* Sc5Tl2B4C2 (R-3m): ML-DFT-r2SCAN interband ε2 (1.25 eV) 19
* La2Pt3ZnAl4 (Pmm2): ML-DFT-r2SCAN interband ε2 (1.25 eV) 26